Estimated by a model fitted to DFT

Sr(001) on rutile-structured SnO2(100); ML-estimated r²SCAN+rVV10 (remark: this method failed a lab check: a work of adhesion's change between two substrates); work of separation: 2.29 J/m²
SrCl2(110) with a Mg(0001) overlayer; ML-estimated r²SCAN+rVV10 (remark: this method failed a lab check: work of separation); work of separation: 0.24 J/m²
Cu(001) on CuAl2-structured Ta2Si(101); ML-estimated r²SCAN+rVV10 (remark: this method has passed no lab check, and failed one on pairs that react); work of separation: 3.74 J/m²
ZrRu(100) with a SrMg(111) overlayer; ML-estimated r²SCAN+rVV10; work of separation: 3.27 J/m²
Li2CeN2(0001) with an InN(0001)B overlayer; ML-estimated r²SCAN+rVV10; work of separation: 1.69 J/m²
AgScO2(01-12) with a Rb2PbCl6(100) overlayer; ML-estimated r²SCAN+rVV10; work of separation: 0.4 J/m²
BaMoO4(101) with a PdCu3(110) overlayer; ML-estimated r²SCAN+rVV10 (remark: this method failed a lab check: work of separation); work of separation: 0.9 J/m²
BaMg2P2(0001) with a SnS2(0001) overlayer; ML-estimated r²SCAN+rVV10; work of separation: 0.55 J/m²
RbNdSe2(10-14) with a KErTe2(10-14) overlayer; ML-estimated r²SCAN+rVV10; work of separation: 0.89 J/m²
Ta3N5(110) with a LaRh2(100) overlayer; ML-estimated r²SCAN+rVV10 (remark: this method failed a lab check: work of separation); work of separation: 2.59 J/m²
C2/c Nb2O5(001) on I41/amd CaCrO4(100); ML-estimated r²SCAN+rVV10; work of separation: 0.99 J/m²
Sr(001) on Ni2B(112) (CuAl2 structure); ML-estimated r²SCAN+rVV10 (remark: this method has passed no lab check, and failed one on pairs that react); work of separation: 2.36 J/m²
Cr(110) with a ZrGe(001) overlayer; ML-estimated r²SCAN+rVV10; work of separation: 2.9 J/m²
KDyS2(10-14) with a NbSi2(0001) overlayer; ML-estimated r²SCAN+rVV10 (remark: this method failed a lab check: work of separation); work of separation: 0.93 J/m²
SrTiO3(100) with a SrF2(110) overlayer; ML-estimated r²SCAN+rVV10; work of separation: 1.3 J/m²
KDyS2(0001) with a RbDyS2(0001) overlayer; ML-estimated r²SCAN+rVV10; work of separation: 1.23 J/m²
F-43m NbRuSb(110) on Fm-3m SrTe(100); ML-estimated r²SCAN+rVV10; work of separation: 0.93 J/m²
P4/mmm TiAl(110) on P42/mnm MgTa2O6(100); ML-estimated r²SCAN+rVV10 (remark: this method failed a lab check: work of separation); work of separation: 1.5 J/m²
InGaP2(100) [zincblende (110)] with a LiC(101) overlayer; ML-estimated r²SCAN+rVV10; work of separation: 0.56 J/m²
BaS3(101) with a ZrTe2(0001) overlayer; ML-estimated r²SCAN+rVV10 (remark: this method failed a lab check: work of separation); work of separation: 0.32 J/m²
Ti2O(01-11) with a Ta2AlC(0001) overlayer; ML-estimated r²SCAN+rVV10; work of separation: 4.34 J/m²
R32 Ni3S2(10-11) on P6222 TaGe2(10-11); ML-estimated r²SCAN+rVV10; work of separation: 1.74 J/m²
I4/mmm SrO2(001) on R-3m BaNiF6(11-20); ML-estimated r²SCAN+rVV10; work of separation: 0.67 J/m²
Ba3V2O8(0001) with a CaPdF6(11-20) overlayer; ML-estimated r²SCAN+rVV10; work of separation: 0.5 J/m²